These calculated values have been blurred a little, so none is exact.

The value we adopt for the approximate r2SCAN+rVV10 with HSE06 band edges valence offset (film less substrate) of the As2O5(101) [P212121]/AgAlS2(110) [I-42d] heterojunction is about -2.71 eV.
For the valence offset (film less substrate) for the RbPrSe2(10-14) [R-3m]/Ga2AsP(112) [P-4m2] [zincblende (110)] heterojunction (remark: 4f levels left out), the approximate r2SCAN+rVV10 with HSE06 band edges value is about -1.0 eV.
Q: What is the approximate r2SCAN+rVV10 with HSE06 band edges valence offset (film less substrate) for the RbDyS2(10-11) [R-3m]/In4Se3(100) [Pnnm] heterojunction (remark: 4f levels left out)? A: about -1.15 eV.
Approximate r2SCAN+rVV10 with HSE06 band edges valence offset (film less substrate) for P-3m1 CaMg2As2(0001) on P-3m1 La2O3(0001): 2.54 eV.
With approximate r2SCAN+rVV10 with HSE06 band edges, the valence offset (film less substrate) for P21/c ZnAs2(010) on F-43m GaN(110) is 1.5 eV.
When the HfGeO4(112) [I41/a]/KTbS2(0001) [R-3m] heterojunction (remark: 4f levels left out) is treated with approximate r2SCAN+rVV10 with HSE06 band edges, the valence offset (film less substrate) is about -2.8 eV.
